ML-r2SCAN+rVV10 predicts that Zn8Si3GeTeAs8S3 [P-1] has a compression modulus of 71 GPa. ML-r²SCAN predicts that KV3O8 [P1] has a high-frequency dielectric constant ε_∞ (r2SCAN) of 4.3. ML-r2SCAN+rVV10 gives Zr7S11N2 [P1] a compression modulus of 65 GPa. ML-r²SCAN predicts that a ScCu/Si (001) stack, with segregated As has an areal energy density of the interface of -0.6 J/m². ML-r²SCAN gives a ScGa2/β-Ga2O3 (-201) stack an areal energy density of the interface of -1.3 J/m². an ML model of a dielectric-dependent hybrid with spin–orbit coupling gives the junction between PbTi0.5Zr0.5O3 and LaY0.25Lu0.75O3 on SrTiO3(001) (remark: this method failed a lab check) a barrier height for electrons going from the first layer to the second layer of 3.0 eV. ML-RPBE gives the (210) surface of tin germanide (SnGe) [F-43m] a γ_surf of 0.6 J/m². ML-r2SCAN+rVV10 with HSE06 band edges gives Sb(0001) on ZnAl2O4(001) (spinel structure) a Schottky barrier height for electrons of 3.0 eV. ML-r2SCAN+U+rVV10 gives CaCoP2O7 [P-1] an estimated band gap E_g of 3.8 eV. ML-r2SCAN+rVV10 predicts that a Ce2CN(10-17) slab [R-3m] has a WF of 2.3 eV. ML-r2SCAN+rVV10 with HSE06 band edges predicts that a substitutional magnesium impurity at the sodium site (Mg_Na) in elpasolite Cs2NaErCl6 (remark: further charges may be stable; 4f levels left out) has an E(0/−) - E_VBM of 6.3 eV. ML-r²SCAN gives a TiPd electrode on amorphous Al2O3 (remark: a learned potential made the glass; this method failed a lab check) an effective work function (EWF) of 4.0 eV. ML-r2SCANh gives Na2Gd9Bi3WS4O18 [P21/m] (remark: without LO-TO splitting) a top zone-centre optical mode of 770 1/cm. ML-r2SCAN+rVV10 gives LaMg4Al3SiAs3P5 [Pmma] a compression modulus of 72 GPa. ML-HSE06 with spin–orbit coupling predicts that the junction between Ga0.3125In0.6875As and Al0.6875In0.3125Sb on GaSb(001) (remark: this method failed a lab check) has a barrier height for electrons going from the first layer to the second layer of 1.4 eV. ML-r²SCAN gives Cd2BeO3 [Pca21] an electron band mass of 0.26 m₀. ML-r2SCAN+rVV10 with HSE06 band edges predicts that a film of Tm (10-11) [P63/mmc] on PdS2 (001) [Pbca] (remark: this method failed a lab check; 4f levels left out) has a Schottky barrier height for electrons of 0.4 eV. ML-r²SCAN gives titanium magnesium ruthenium silicide (TiMgRuSi) [F-43m] a compression modulus of 168 GPa. ML-r2SCAN+U gives KV3O5(PO4)2 [Pna21] a compression modulus of 40 GPa. ML-r2SCAN+rVV10 gives melt-quenched amorphous Co0.82Si0.15H0.03 (ρ = 2.212 g/cm³) (remark: a learned potential made the glass) a formation energy relative to the pure elements of 0.1 eV per atom. ML-r²SCAN gives the (101) surface of Al2Se3 (aluminium selenide) [Imm2] a γ_surf of 0.4 J/m². ML-r2SCAN+rVV10 gives melt-quenched amorphous In0.08Sb0.61Te0.31 (remark: a learned potential made the glass) a formation energy relative to the pure elements of 0.0 eV per atom. ML-r2SCAN+rVV10 gives Y2C3 (100) [I-43d] covered by CoSn (10-10) [P6/mmm] (remark: this method failed a lab check) an interface separation energy of 2.3 J/m². ML-HSE06 gives the (102) surface of Zn3BeSe4 [I-42m] (from the bulk band edges) an ionization energy of 6.3 eV. ML-r²SCAN gives amorphous SiO2/HfO2 with an oxide layer of 75% Ba and 25% P (remark: a learned potential made the glass; this method failed a lab check; the HfO2 is largely crystalline) a threshold voltage shift of -1.18 V. ML-r2SCAN+rVV10 predicts that MnPt (101) [P4/mmm] covered by Ta2C (0001) [P-3m1] (remark: this method failed a lab check) has an interface separation energy of 4.7 J/m². ML-r²SCAN predicts that a ScZn12/GaN (000-1) stack has an areal energy density of the interface of 1.1 J/m². ML-r²SCAN predicts that a La5Si3/BP (001) stack has an areal energy density of the interface of -0.2 J/m². ML-r2SCAN+rVV10 predicts that amorphous Ba91Bi9 oxide (remark: a learned potential made the glass) has a Young's modulus of 36 GPa. ML-r2SCAN+rVV10 with HSE06 band edges gives I-42m Cu2ZnGeS4(001) on R-3m LaSb5O12(10-11) a barrier height for holes going from the film to the substrate of 2.4 eV. ML-r²SCAN predicts that amorphous SiO2/HfO2 with an oxide layer of 75% Al and 25% Sm (remark: a learned potential made the glass; this method failed a lab check; the HfO2 is largely crystalline) has a threshold voltage shift of -0.08 V. ML-r2SCAN+U+rVV10 gives the (001) surface of Cr2F7 [Imma] (from the bulk band edges) an ionization energy of 9.4 eV.